Estimated by a model fitted to DFT

| formula | theory | remark | W_sep [J m-2] |
|---|---|---|---|
| rhodium (111) bonded to corundum-type gallium oxide (0001) | ML-r²SCAN+rVV10 | this method failed a lab check: a work of adhesion's change between two substrates | 1.49 |
| silver (111) bonded to WC-terminated ditungsten carbide (110) | ML-r²SCAN+rVV10 | this method has passed no lab check, and failed one on pairs that react | 2.34 |
| silver(III) oxide (110) (Fdd2) deposited on titanium dioxide (110) (P42/mnm) | ML-r²SCAN+rVV10 | - | 1.24 |
| titanium disilicide (111) (Fddd) deposited on gold (111) (Fm-3m) | ML-r²SCAN+rVV10 | - | 2.14 |
| silicon ditelluride (10-10) (P-3m1) deposited on copper (111) (Fm-3m) | ML-r²SCAN+rVV10 | - | 1.28 |
| HgIn (10-14) (R-3m) deposited on beryllium (10-10) (P63/mmc) | ML-r²SCAN+rVV10 | - | 1.66 |
| Ir3Si (001) (I4/mcm) deposited on Pt2Si3 (10-10) (P63/mmc) | ML-r²SCAN+rVV10 | - | 4.07 |
| titanium aluminide (001) (P4/mmm) deposited on tantalum (110) (Im-3m) | ML-r²SCAN+rVV10 | - | 5.05 |
| Im-3m Ta(110) on R-3m PdCoO2(01-15) | ML-r²SCAN+rVV10 | - | 4.71 |
| trinickel diselenide (10-11) (R32) deposited on silicon diselenide (110) (Ibam) | ML-r²SCAN+rVV10 | this method failed a lab check: work of separation | 0.53 |
| CuAu3 (100) (Pm-3m) deposited on silicon carbide (100) (F-43m) | ML-r²SCAN+rVV10 | this method failed a lab check: work of separation | 3.97 |
| magnesium bismuthate (100) (P42/mnm) deposited on rubidium oxide (100) (Fm-3m) | ML-r²SCAN+rVV10 | - | 1.18 |
| Fd-3m HfW2(111) on R-3m TlBiTe2(0001) | ML-r²SCAN+rVV10 | this method failed a lab check: work of separation | 2.17 |
| Fm-3m Cu(111) on Cmcm VB(111) | ML-r²SCAN+rVV10 | - | 3.58 |
| potassium hexachlorostannate (110) (Fm-3m) deposited on Ca3GeO (121) (Imma) | ML-r²SCAN+rVV10 | - | 1.53 |
| rubidium bromide (110) (Fm-3m) deposited on ruthenium diantimonide (101) (Pnnm) | ML-r²SCAN+rVV10 | - | 0.37 |